Machine-learning estimates, not calculations

crystal & theory & remark & interfacial work of separation [J m⁻²] \\
\hline
δ-Ni$_2$Si(001)/tetragonal TaO$_2$(100) stack & ML-predicted r²SCAN+rVV10 & - & 1.98 \\
I4/mmm Pa(101) on Pnma Ca2Si(011) & ML-predicted r²SCAN+rVV10 & this method failed a lab check: work of separation & 1.72 \\
P6/mmm TiB2(0001) on P42/mnm Ti2N(110) & ML-predicted r²SCAN+rVV10 & - & 6.42 \\
D03 LaMg$_3$(110)/orthorhombic ScGe(010) stack & ML-predicted r²SCAN+rVV10 & - & 1.49 \\
orthorhombic Nb$_2$C(100)/tetragonal TlAlF$_4$(001) stack & ML-predicted r²SCAN+rVV10 & this method failed a lab check: work of separation & 1.01 \\
R-3m RbSmO2(10-14) on F-43m ScPtSb(110) & ML-predicted r²SCAN+rVV10 & - & 0.99 \\
cubic CdSe(110)/cubic PbS(110) stack & ML-predicted r²SCAN+rVV10 & - & 0.87 \\
Zn(0001) on Na2O(110) (antifluorite structure) & ML-predicted r²SCAN+rVV10 & this method failed a lab check: a work of adhesion's change between two substrates & 1.12 \\
tetragonal ThOTe(001)/cubic RbI(100) stack & ML-predicted r²SCAN+rVV10 & - & 0.18 \\
Fm-3m Pb(100) on Pm-3m TbMg(100) & ML-predicted r²SCAN+rVV10 & - & 2.04 \\
tetragonal NbPd$_3$(101)/tetragonal Co$_2$B(110) stack & ML-predicted r²SCAN+rVV10 & - & 5.77 \\
hexagonal C(0001)/cubic ScAl$_3$(111) stack & ML-predicted r²SCAN+rVV10 & - & 0.35 \\
tetragonal CoSn$_2$(100)/trigonal SrMg$_2$Sb$_2$(0001) stack & ML-predicted r²SCAN+rVV10 & this method failed a lab check: work of separation & 0.92 \\
interface between La(001) and Pb-ended PbTiO$_3$(100) (tetragonal perovskite structure) & ML-predicted r²SCAN+rVV10 & this method failed a lab check: a work of adhesion's change between two substrates & 1.57 \\
P63/mmc Nb2GaC(10-10) on F-43m ZnS(110) & ML-predicted r²SCAN+rVV10 & this method failed a lab check: work of separation & 0.77 \\
cubic NdSe(100)/cubic RbF(100) stack & ML-predicted r²SCAN+rVV10 & this method failed a lab check: work of separation & 0.4 \\